## cubic strontium titanate (110) on monoclinic indium germanate (010)
ML-r2SCAN+rVV10 with HSE06 band edges results
valence band step from In2Ge2O7 to SrTiO3: 1.06 eV

## orthorhombic silver copper sulfide (100) on cubic strontium titanate (100), lattice match 2
ML-r2SCAN+rVV10 with HSE06 band edges results
valence band step from SrTiO3 to AgCuS: 2.14 eV

## Pm-3m TlCl(110) on P4mm PbTiO3(100)
ML-r2SCAN+rVV10 with HSE06 band edges results
valence band step from PbTiO3 to TlCl: 0.12 eV

## cubic potassium iodide (100) on rhombohedral RbLuO2(10-14), lattice match 2
ML-r2SCAN+rVV10 with HSE06 band edges results
valence band step from RbLuO2 to KI: -0.86 eV

## hexagonal boron nitride (0001) on cubic SnF3(100)
ML-r2SCAN+rVV10 with HSE06 band edges results
valence band step from SnF3 to BN: 1.46 eV

## hexagonal magnesium telluride (10-10) on monoclinic barium orthotitanate (001)
ML-r2SCAN+rVV10 with HSE06 band edges results
valence band step from Ba2TiO4 to MgTe: 1.70 eV

## R-3c Al2O3(01-12) on F-43m NdPdBi(110)
ML-r2SCAN+rVV10 with HSE06 band edges results
remark: 4f levels left out
valence band step from NdPdBi to Al2O3: -4.84 eV

## cubic strontium oxide (100) on cubic Na3OCl(110)
ML-r2SCAN+rVV10 with HSE06 band edges results
valence band step from Na3OCl to SrO: -0.22 eV

## tetragonal strontium hydride chloride (001) on trigonal BaMg2P2(0001)
ML-r2SCAN+rVV10 with HSE06 band edges results
valence band step from BaMg2P2 to SrHCl: -2.96 eV

## orthorhombic Pb2OClF(111) on orthorhombic potassium cuprate(III) (010)
ML-r2SCAN+rVV10 with HSE06 band edges results
valence band step from KCuO2 to Pb2OClF: -0.13 eV

## monoclinic PbTi3O7(100) on cubic indium antimonide (110)
ML-r2SCAN+rVV10 with HSE06 band edges results
valence band step from InSb to PbTi3O7: -1.98 eV

## cubic potassium selenide (110) on hexagonal molybdenum ditelluride (0001)
ML-r2SCAN+rVV10 with HSE06 band edges results
valence band step from MoTe2 to K2Se: -0.06 eV

## rhombohedral Ca2Pt3O8(0001) on hexagonal tungsten disulfide (0001)
ML-r2SCAN+rVV10 with HSE06 band edges results
valence band step from WS2 to Ca2Pt3O8: -0.03 eV

## trigonal MgO2H2(0001) on tetragonal scandium vanadate (101)
ML-r2SCAN+rVV10 with HSE06 band edges results
valence band step from ScVO4 to MgO2H2: -0.31 eV

## trigonal calcium iodide (0001) on rhombohedral chromia(0001)
ML-r2SCAN+rVV10 with HSE06 band edges results
valence band step from Cr2O3 to CaI2: -0.85 eV

## cubic rubidium sulfide (111) on BaCaTi2O6(110) [I4mm] [perovskite (100)]
ML-r2SCAN+rVV10 with HSE06 band edges results
valence band step from BaCaTi2O6 to Rb2S: 1.74 eV

## orthorhombic beryllium aluminate (100) on rhombohedral magnesium titanate (0001)
ML-r2SCAN+rVV10 with HSE06 band edges results
valence band step from MgTiO3 to BeAl2O4: 0.98 eV

## cubic magnesium stannide (111) on rhombohedral RbSmSe2(0001)
ML-r2SCAN+rVV10 with HSE06 band edges results
remark: 4f levels left out
valence band step from RbSmSe2 to Mg2Sn: 0.58 eV

## cubic barium sulfide (100) on rhombohedral sodium azide (01-12)
ML-r2SCAN+rVV10 with HSE06 band edges results
valence band step from NaN3 to BaS: 1.30 eV

## titanium dioxide (100) [P4_2/mnm] on tetragonal Ga2AsP(100) [zincblende (110)]
ML-r2SCAN+rVV10 with HSE06 band edges results
valence band step from Ga2AsP to TiO2: -2.76 eV

## hexagonal magnesium telluride (10-10) on orthorhombic yttrium orthoaluminate (100)
ML-r2SCAN+rVV10 with HSE06 band edges results
valence band step from YAlO3 to MgTe: 3.08 eV

## rhombohedral RbLuS2(10-14) on cubic potassium sulfide (110)
ML-r2SCAN+rVV10 with HSE06 band edges results
valence band step from K2S to RbLuS2: 0.22 eV

## cubic magnesium orthogermanate (110) on orthorhombic RuGa2(111)
ML-r2SCAN+rVV10 with HSE06 band edges results
valence band step from RuGa2 to Mg2GeO4: -3.97 eV

## tetragonal magnesium germanium arsenide (100) on tetragonal CZTSe(001)
ML-r2SCAN+rVV10 with HSE06 band edges results
valence band step from Cu2ZnSnSe4 to MgGeAs2: 0.04 eV

## tin selenide (100) [Pnma] on orthorhombic YCuS2(001)
ML-r2SCAN+rVV10 with HSE06 band edges results
valence band step from YCuS2 to SnSe: 1.26 eV

## tetragonal Ba4Sb2O(001) on cubic aluminum phosphide (110)
ML-r2SCAN+rVV10 with HSE06 band edges results
valence band step from AlP to Ba4Sb2O: 1.45 eV

## tetragonal Cu2CdGeTe4(001) on cubic cesium fluoride (100)
ML-r2SCAN+rVV10 with HSE06 band edges results
valence band step from CsF to Cu2CdGeTe4: 3.67 eV

## Pm-3m KMgF3(100) on Pca21 ZrO2(110)
ML-r2SCAN+rVV10 with HSE06 band edges results
valence band step from ZrO2 to KMgF3: -2.87 eV

## R-3c TeO3(01-12) on Fm-3m SrF2(110)
ML-r2SCAN+rVV10 with HSE06 band edges results
valence band step from SrF2 to TeO3: -1.18 eV

## hexagonal zinc oxide (10-10) on cubic magnesium aluminate (100)
ML-r2SCAN+rVV10 with HSE06 band edges results
valence band step from MgAl2O4 to ZnO: 1.25 eV

## orthorhombic Cs2P3(111) on tetragonal copper gallium telluride (110)
ML-r2SCAN+rVV10 with HSE06 band edges results
valence band step from CuGaTe2 to Cs2P3: 0.28 eV

## trigonal Ag2BaS2(0001) on orthorhombic strontium metatantalate (101)
ML-r2SCAN+rVV10 with HSE06 band edges results
valence band step from SrTa2O6 to Ag2BaS2: 1.68 eV